Machine-learning estimates, not calculations

ML-predicted r2SCAN+rVV10 gives NbO (110)/tetragonal ZrO₂ (100) (remark: this method failed a lab check: work of separation) a work per unit area to separate the interface into two free surfaces of 1.59 J/m^2.
ML-predicted r2SCAN+rVV10 gives BP (110)/trigonal Si₃N₄ (101̄0) a work per unit area to separate the interface into two free surfaces of 3.18 J/m^2.
ML-predicted r2SCAN+rVV10 predicts that Pm-3m SrMg(110) on Fm-3m NdS(100) has a work per unit area to separate the interface into two free surfaces of 0.82 J/m^2.
ML-predicted r2SCAN+rVV10 gives LiTl (110)/Nb₆C₅ (111̄) a work per unit area to separate the interface into two free surfaces of 2.02 J/m^2.
ML-predicted r2SCAN+rVV10 predicts that Ga (001)/Sb (011̄5) has a work per unit area to separate the interface into two free surfaces of 0.78 J/m^2.
ML-predicted r2SCAN+rVV10 predicts that CoB (001)/tetragonal YSi₂ (001) has a work per unit area to separate the interface into two free surfaces of 3.38 J/m^2.
ML-predicted r2SCAN+rVV10 gives VB₂ (101̄2)/Th (110) a work per unit area to separate the interface into two free surfaces of 3.47 J/m^2.
ML-predicted r2SCAN+rVV10 predicts that the Ta-terminated 211 MAX-structured Ta₂AlC (0001)/Rh (001) interface (remark: this method has passed no lab check, and failed one on pairs that react) has a reversible work per unit area to separate the interface into two free surfaces of 6.68 J/m^2.
ML-predicted r2SCAN+rVV10 predicts that Be (0001)/DyCl₃ (021) (remark: this method failed a lab check: work of separation) has a work per unit area to separate the interface into two free surfaces of 0.32 J/m^2.
ML-predicted r2SCAN+rVV10 gives Ta₃B₂ (100)/TiIr₃ (110) a work per unit area to separate the interface into two free surfaces of 6.18 J/m^2.
ML-predicted r2SCAN+rVV10 gives the Zr-terminated orthorhombic perovskite-structured SrZrO₃ (010)/Cu₃Au (111) interface (remark: this method failed a lab check: a work of adhesion's change between two substrates) a reversible work per unit area to separate the interface into two free surfaces of 1.13 J/m^2.
ML-predicted r2SCAN+rVV10 predicts that Li (100)/BaTe (100) (remark: this method failed a lab check: work of separation) has a work per unit area to separate the interface into two free surfaces of 0.53 J/m^2.
ML-predicted r2SCAN+rVV10 gives Zr(0001) on Ta-ended TaN(0001) (tungsten carbide structure) (remark: this method has passed no lab check, and failed one on pairs that react) a reversible work per unit area to separate the interface into two free surfaces of 4.63 J/m^2.
ML-predicted r2SCAN+rVV10 predicts that the rhombohedral MoB2-structured MoB₂ (011̄2)/Ce (111) interface (remark: this method has passed no lab check, and failed one on pairs that react) has a reversible work per unit area to separate the interface into two free surfaces of 3.66 J/m^2.
ML-predicted r2SCAN+rVV10 gives Ta₅Si₃ (110)/IrAs₃ (110) (remark: this method failed a lab check: work of separation) a work per unit area to separate the interface into two free surfaces of 3.82 J/m^2.
ML-predicted r2SCAN+rVV10 gives HfIr₃ (110)/Bi₂In₄S₉ (100) (remark: this method failed a lab check: work of separation) a work per unit area to separate the interface into two free surfaces of 1.88 J/m^2.